Predictions of a model fitted to DFT for real and hypothetical materials:

| Formula | Symmetry | Theory | Remark | Result |
|---|---|---|---|---|
| Hg0.1875Zn0.625Cd0.1875S0.4375Se0.5625/In0.4375Ga0.5625P on GaAs(001) | - | ML-HSE06 + SOC | this method failed a lab check | VBO (Hg0.1875Zn0.625Cd0.1875S0.4375Se0.5625 − In0.4375Ga0.5625P) -0.37 eV |
| InRh3O6 (100) | P2_12_12_1, #19 | ML-r²SCAN | - | surface energy σ 1.45 J/m^2 |
| LaY2Mg6Sc4Ag3 | P4/mmm, #123 | ML-r²SCAN | - | formation energy per atom -0.14 eV/atom |
| MnGaB (101) | I4/mmm, #139 | ML-r²SCAN | - | work function 4.51 eV |